Machine-learning estimates, not calculations

According to estimated r2SCAN+rVV10, P4/mbm V3B2(110) on R-3m RbTbS2(10-14) (remark: this method failed a lab check: work of separation) has a work of separation of 2.1 J/m².
According to estimated r2SCAN+rVV10, a lanthanum (001)/Ta-terminated ditantalum boride (001) (CuAl2 structure) stack (remark: this method has passed no lab check, and failed one on pairs that react) has a work of separation of 2.5 J/m².